Task: estimate the ML model of a learned potential result for S48As30Si22 glass.
Answer: ρ 2.42 g/cc

Q: What does ML-DFT-r2SCAN give for LaYO3 (C2) (remark: without LO-TO splitting)?
A: The highest-frequency Γ mode without LO–TO splitting is 553 cm⁻¹.

Task: estimate the ML-r2SCAN+U result for MgPb2O2(PO4)2 (P21/c).
Answer: effective mass of electrons 0.52 m₀

Task: estimate the ML-DFT-r2SCAN result for the dilute limit of Y doping in Ru (I4/mmm).
Answer: solution energy relative to the elemental solute 1.23 eV

Task: estimate the ML-HSE06 with spin–orbit coupling result for the GaSb0.6875As0.3125/Ga0.0625Al0.9375Sb heterojunction (substrate: InAs(001)) (remark: this method failed a lab check).
Answer: valence band step from the second layer to the first layer 0.33 eV

Task: estimate the ML-DFT-r2SCAN result for CNGS (Ca3Ga3NbSi2O14).
Answer: ε_elec from r2SCAN 3.39

Q: What does ML-r2SCAN with HSE06 band edges give for a Nb dopant on a Mo site (Nb_Mo) in Y6MoO12 (R-3) (remark: further charges may be stable)?
A: The (+/0) level relative to the valence band maximum is 0.64 eV.

Q: What does ML-r2SCAN with HSE06 band edges give for a Cl dopant on an O site (Cl_O) in CaBi2O4 (C2/m) (remark: further charges may be stable)?
A: The (+/0) level relative to the valence band maximum is 2.93 eV.